Approximate values: calculated results with some random noise added.

The approximate r2SCAN number for the E(impurity at interface) − E(impurity in bulk Si) of Tl substituting for Ge or Si at the Si0.5Ge0.5/Si(111) heterointerface (1.95×10¹⁴ atoms/cm²) (remark: the alloy is an ordered stand-in) is -0.2 eV.
The approximate r²SCAN+rVV10 with HSE06 band edges n-SBH for Pm-3m PrB6(111) on R-3m B6As(0001) (remark: this method failed a lab check: a barrier's change between two metals on one substrate; 4f levels left out) is about 2.0 eV.
With exchange and correlation described by approximate HSE06, the binding energy E_b (isolated defects minus complex) for (Ca_Zr-N_O)^0 formed from Ca_Zr^2- + N_O^2+ for a nearest-neighbor N_O–Ca_Zr pair in baddeleyite (zirconium(IV) oxide) (remark: the host may rearrange around Ca_Zr–N_O(0)) is about 1.13 eV.
What does approximate HSE06 give for the metastable (3+/2+) CTL below the CBM of a nearest-neighbor Nb_Zr–C_O pair in monoclinic zirconium(IV) oxide? 2.95 eV.
Next is a nearest-neighbor Si_Ga–Al_Ga pair in beta-gallium sesquioxide, where approximate HSE06 puts the binding energy E_b (isolated defects minus complex) for neutral defects at about -0.12 eV.
Result for a nearest-neighbor N_O–Ca_Zr pair in baddeleyite (zirconium(IV) oxide) (remark: Ca_Zr–N_O(-1) has rearranged away from the named sites; the host may rearrange around Ca_Zr–N_O(-1)), approximate r2SCAN level, binding energy E_b (isolated defects minus complex) for (Ca_Zr-N_O)^- formed from Ca_Zr^2- + N_O^+: 1.11 eV.
